Calculated results with some random noise added

4H-SiC, pair made of B incorporated on the Si sublattice and B incorporated on the Si sublattice
functional: approximate hybrid DFT (HSE06)
binding energy (positive if they attract) (B_Si(-1) + B_Si(-1) → B_Si–B_Si(-2)): -0.16 eV